Estimates from a network trained on simulations for known or invented materials (not first-principles results).

With ML-r2SCAN with HSE06 band edges, we obtain for H$_\text{i}$ in monoclinic Li$_{3}$BN$_{2}$ (in the growth that favours it most) (remark: further charges may be stable) an E$_{f}$(q = 0, E$_{F}$ = E$_{VBM}$) of 2.55 eV. With ML-r2SCAN with HSE06 band edges, we obtain for Ta vacancy in LiTaO3 (R-3) (in the growth that favours it most) (remark: further charges may be stable) an E$_{f}$(q = 0, E$_{F}$ = E$_{VBM}$) of 5.86 eV. With ML-r2SCAN with HSE06 band edges, we obtain for N$_\text{F}$ in hexagonal BiF$_{3}$ (P6$_{3}$/m) (in the growth that favours it most) (remark: further charges may be stable) an E$_{f}$(q = 0, E$_{F}$ = E$_{VBM}$) of 3.67 eV. Calculations on Li on Sr's site in Sr4P6O19 (P-1) (in the growth that favours it most) with ML-r2SCAN with HSE06 band edges (remark: further charges may be stable) yield an E$_{f}$(q = 0, E$_{F}$ = E$_{VBM}$) of 1.82 eV.